Estimated by a model fitted to DFT

## Pm-3m ScPd3(111) on P63mc BeO(0001)B
ML-estimated r2SCAN+rVV10 results
remark: this method failed a lab check: work of separation
work of separation: 2.03 J m⁻²

## cubic CuAu3(100) deposited on tetragonal TaRu(101)
ML-estimated r2SCAN+rVV10 results
work of separation: 3.72 J m⁻²

## Cmcm YSi(111) on P-6m2 MoC(10-10)
ML-estimated r2SCAN+rVV10 results
work of separation: 3.16 J m⁻²

## orthorhombic Sn2S3(101) deposited on cubic Li2Se(111)
ML-estimated r2SCAN+rVV10 results
work of separation: 0.2 J m⁻²

## Sc(0001)/YSi(111) interface
ML-estimated r2SCAN+rVV10 results
remark: this method has passed no lab check, and failed one on pairs that react
work of separation: 2.45 J m⁻²

## P6/mmm LaZn5(0001) on Pm-3m HfIr3(110)
ML-estimated r2SCAN+rVV10 results
work of separation: 4.2 J m⁻²

## cubic Ir(100) deposited on cubic ZrIr3(100)
ML-estimated r2SCAN+rVV10 results
work of separation: 7 J m⁻²

## hexagonal Ti5Si3(10-10) deposited on cubic ZnSe2(110)
ML-estimated r2SCAN+rVV10 results
remark: this method failed a lab check: work of separation
work of separation: 3.23 J m⁻²

## Fm-3m RbI(110) on Fm-3m Rb2PbCl6(100)
ML-estimated r2SCAN+rVV10 results
work of separation: 0.23 J m⁻²

## cubic VTc(110) deposited on cubic KBr(100)
ML-estimated r2SCAN+rVV10 results
remark: this method failed a lab check: work of separation
work of separation: 0.45 J m⁻²

## cubic VN(100) deposited on cubic Fe3O4(100)
ML-estimated r2SCAN+rVV10 results
work of separation: 2.97 J m⁻²

## P21/c Pt5Se4(001) on P4/mmm MnIr(110)
ML-estimated r2SCAN+rVV10 results
work of separation: 2.52 J m⁻²

## cubic LaS(100) deposited on trigonal Mg3Sb2(10-11)
ML-estimated r2SCAN+rVV10 results
remark: this method failed a lab check: work of separation
work of separation: 0.89 J m⁻²

## P21/m MoTe2(001) on Pm-3m ZrRh3(110)
ML-estimated r2SCAN+rVV10 results
work of separation: 1.85 J m⁻²

## Pb(001)/Li2O(110) interface
ML-estimated r2SCAN+rVV10 results
remark: this method failed a lab check: a work of adhesion's change between two substrates
work of separation: 0.46 J m⁻²

## hexagonal WC(11-20) deposited on tetragonal Ta2Ni(101)
ML-estimated r2SCAN+rVV10 results
work of separation: 5.36 J m⁻²

## hexagonal NbN(10-10) deposited on tetragonal HgCdTe2(112) [zincblende (110)]
ML-estimated r2SCAN+rVV10 results
remark: this method failed a lab check: work of separation
work of separation: 0.31 J m⁻²

## P4/mmm CoPt(101) on P63/mmc Be(10-11)
ML-estimated r2SCAN+rVV10 results
work of separation: 4.46 J m⁻²

## I4/mmm VNi3(101) on Fm-3m KBr(110)
ML-estimated r2SCAN+rVV10 results
remark: this method failed a lab check: work of separation
work of separation: 0.64 J m⁻²

## tetragonal ZrGeO4(001) deposited on tetragonal HfO2(001)
ML-estimated r2SCAN+rVV10 results
work of separation: 3.48 J m⁻²

## cubic NbC(100) deposited on tetragonal Ba3SiO5(001)
ML-estimated r2SCAN+rVV10 results
remark: this method failed a lab check: work of separation
work of separation: 1.11 J m⁻²

## trigonal SiTe2(10-10) deposited on rhombohedral NaTmS2(0001)
ML-estimated r2SCAN+rVV10 results
remark: this method failed a lab check: work of separation
work of separation: 0.42 J m⁻²

## P63/mmc Cr2AlC(0001) on R-3c Al2O3(0001)
ML-estimated r2SCAN+rVV10 results
remark: this method failed a lab check: work of separation
work of separation: 2.34 J m⁻²

## cubic Cu(110) deposited on tetragonal V5Si3(110)
ML-estimated r2SCAN+rVV10 results
work of separation: 3.64 J m⁻²